Estimated by a model fitted to DFT

compound	space group	case	method	remark	result
hafnium(IV) silicate	I4_1/amd	defect pair of a Be dopant on a Hf site and a W dopant on a Si site	ML-estimated HSE	-	pairing energy for Be_Hf[−] + W_Si[2+] -> (Be_Hf-W_Si)[+] (> 0 is attractive) 1.44 eV
c-diindium trioxide	-	defect pair of a Be dopant on an In site and a Ge dopant on an In site	surrogate HSE	-	pairing energy for neutral defects (> 0 is attractive) 1.9 eV
3C-carborundum	-	defect pair of a Sn dopant on a C site and the H interstitial	ML-predicted HSE	-	pairing energy for Sn_C[0] + H_i[+] -> (Sn_C-H_i)[+] (> 0 is attractive) 0.66 eV
magnesium monoxide	Fm-3m	defect pair of a Ga dopant on a Mg site and the Cu interstitial	ML-estimated HSE	shallow levels aren't counted	(2+/0) thermodynamic transition level above the valence band edge 4.93 eV
alpha-beryllium monoxide	-	defect pair of a Ga dopant on a Be site and a Nb dopant on a Be site	estimated HSE	shallow levels aren't counted	(−/2−) thermodynamic transition level above the valence band edge 8.02 eV
o-hafnium(IV) oxide	Pca2_1	defect pair of a Mo dopant on a Hf site and a Mo dopant on a Hf site	ML-predicted HSE	-	pairing energy for Mo_Hf[2−] + Mo_Hf[2−] -> (Mo_Hf-Mo_Hf)[4−] (> 0 is attractive) 0.13 eV
wurtzite gallium mononitride	P6_3mc	defect pair of the Cr interstitial and the H interstitial	surrogate HSE	-	pairing energy for Cr_i[2+] + H_i[+] -> (Cr_i-H_i)[3+] (> 0 is attractive) -0.5 eV
α-germanium	-	defect pair of substitutional Fe and substitutional Zn	ML-predicted HSE	-	pairing energy for neutral defects (> 0 is attractive) 0.39 eV
molybdenite (moly disulfide)	P6_3/mmc	defect pair of a Ca dopant on a Mo site and a Ti dopant on a Mo site	estimated HSE	shallow levels aren't counted	(−/2−) thermodynamic transition level above the valence band edge 0.7 eV
ordered Hf0.5Zr0.5O2	Pc	defect pair of a Ca dopant on a Zr site and a Ta dopant on a Hf site, ordered alloy	surrogate HSE	-	pairing energy for Ca_Zr[2−] + Ta_Hf[3−] -> (Ca_Zr-Ta_Hf)[5−] (> 0 is attractive) -0.61 eV
ZB indium monophosphide	-	defect pair of a Ca dopant on an In site and a Cd dopant on an In site	ML-estimated HSE	shallow levels aren't counted	(−/2−) thermodynamic transition level above the valence band edge 0.31 eV
Si2N2O	Cmc21	N on O's site next to Te on O's site	surrogate HSE	shallow levels aren't counted	(+/0) thermodynamic transition level above the valence band edge 1.94 eV
tungstenite (tungsten(IV) sulfide)	P6_3/mmc	defect pair of a Hf dopant on a W site and the Mn interstitial	estimated HSE	shallow levels aren't counted	(0/−) thermodynamic transition level above the valence band edge 1.49 eV
GeO2	P3121	W migration by the interstitial mechanism, α-quartz, charge 0	ML-estimated HSE	-	migration barrier 1.66 eV
h-BN	P63/mmc	Sn on B's site next to interstitial K	estimated HSE	shallow levels aren't counted	(0/−) thermodynamic transition level above the valence band edge 5.45 eV
indium gallium zinc oxide	P2/m	defect pair of an Ag dopant on a Ga site and a Be dopant on a Ga site, ordered alloy	ML-predicted HSE	-	pairing energy for Ag_Ga[0] + Be_Ga[0] -> (Ag_Ga-Be_Ga)[0] (> 0 is attractive) 0.8 eV
B4 zinc monoxide	-	defect pair of a Hf dopant on a Zn site and the F interstitial	ML-estimated HSE	-	pairing energy for EF at the CBM (> 0 is attractive) 1.28 eV
cubic scandium sesquioxide	Ia-3	defect pair of an Al dopant on a Sc site and an As dopant on an O site	ML-estimated HSE	-	pairing energy for Al_Sc[0] + As_O[5+] -> (Al_Sc-As_O)[5+] (> 0 is attractive) 1.75 eV
baddeleyite (zirconium(IV) oxide)	-	defect pair of an In dopant on a Zr site and a Si dopant on a Zr site	ML-HSE	-	pairing energy for In_Zr[0] + Si_Zr[+] -> (In_Zr-Si_Zr)[+] (> 0 is attractive) 0.59 eV
alpha-calcium difluoride	-	defect pair of a Ga dopant on a Ca site and an I dopant on a F site	surrogate HSE	shallow levels aren't counted	(2+/+) thermodynamic transition level above the valence band edge 1.87 eV
α-aluminum(III) oxide	-	defect pair of a Li dopant on an Al site and a Sr dopant on an Al site	surrogate HSE	-	pairing energy for Li_Al[0] + Sr_Al[0] -> (Li_Al-Sr_Al)[0] (> 0 is attractive) 1.97 eV
rutile tin(IV) oxide	-	defect pair of a Mg dopant on a Sn site and the H interstitial	estimated HSE	-	pairing energy for EF at the CBM (> 0 is attractive) 1.41 eV
quartz (silicon(IV) oxide)	P3_221	defect pair of an Al dopant on a Si site and the Li interstitial	ML-predicted HSE	-	pairing energy for Al_Si[−] + Li_i[−] -> (Al_Si-Li_i)[2−] (> 0 is attractive) -0.27 eV
zinc blende Si0.5Ge0.5	F-43m	defect pair of a Ga dopant on a Si site and a W dopant on a Si site, ordered alloy	ML-predicted HSE	shallow levels aren't counted	(+/0) thermodynamic transition level above the valence band edge 0.54 eV
rhombohedral lanthanum aluminium oxide	-	Sn_i diffusion, 2+ charge state	ML-estimated r²SCAN	-	migration barrier 1.48 eV
β-gallium sesquioxide	C2/m	defect pair of a C dopant on a Ga site and a Ge dopant on a Ga site	ML-predicted HSE	shallow levels aren't counted	(3+/2+) thermodynamic transition level above the valence band edge 0.09 eV
fcc aluminium	-	vacancy-mediated Ga diffusion on the Al sublattice	surrogate r²SCAN	-	migration barrier 0.77 eV
diamond-cubic carbon	-	Sb_i diffusion, 3+ charge state	ML-predicted HSE	-	migration barrier 5.69 eV
wurtzite aluminium nitride	-	defect pair of a Fe dopant on an Al site and a native N interstitial	ML-HSE	shallow levels aren't counted	(2−/4−) thermodynamic transition level below the conduction band edge 0.17 eV
SrTiO3	I4/mcm	N migration by the interstitial mechanism, tetragonal, charge +1	estimated r²SCAN	-	migration barrier 1.11 eV
rutile TiO2	P42/mnm	Ag on Ti's site next to Hf on Ti's site	surrogate HSE	shallow levels aren't counted	(0/−) thermodynamic transition level above the valence band edge 0.58 eV
zinc blende cadmium(II) telluride	-	Ta_i diffusion, 1+ charge state	ML-predicted HSE	-	migration barrier 0.85 eV